A fitted model's guesses

Within ML-r²SCAN, PbBa3F8 (No. 139) is found to have a hole eff. mass of 5.2 m_0.
Within ML-r²SCAN, CaPbZn2F8 (I-4) is found to have a hole eff. mass of 3.9 m_0.
Within ML-r²SCAN, Cd4Zn5Rb2P14 (No. 9) is found to have a hole eff. mass of 0.78 m_0.
Within ML-r2SCAN+rVV10, FeBrCl4 (C2/c) is found to have a hole eff. mass of 4.9 m_0.
Tl2Ag2ThS4 (C2/m) was studied in ML-r2SCAN+rVV10, where its hole eff. mass equals 1.02 m_0.
Within ML-r²SCAN, AlNbRb3KO6 (No. 67) is found to have a hole eff. mass of 4.6 m_0.
Within ML-r2SCAN+rVV10, MgBiKCl6 (No. 149) is found to have a hole eff. mass of 10.9 m_0.
Within ML-r²SCAN, PuCoSr2O6 (No. 225) is found to have a hole eff. mass of 3.2 m_0.
SrNi2Ti2O7 (I-4) was studied in ML-r2SCAN+U, where its hole eff. mass equals 7.0 m_0.
Within ML-r²SCAN, Sn2GeRuS4 (No. 9) is found to have a hole eff. mass of 1.10 m_0.
Zn2BaK2H8 (No. 166) was studied in ML-r²SCAN, where its hole eff. mass equals 1.53 m_0.
GaAgOSe (No. 14) was studied in ML-r2SCAN, averaged at 300 K, over all directions, where its ⟨mh*⟩ equals 1.14 m_0.